Surrogate-model predictions

Formula  Symmetry  System  Theory  Migration barrier [eV]
hexagonal carborundum  No. 186  N diffusing interstitially, 4H, charge state -2  ML-predicted r2SCAN meta-GGA  2.45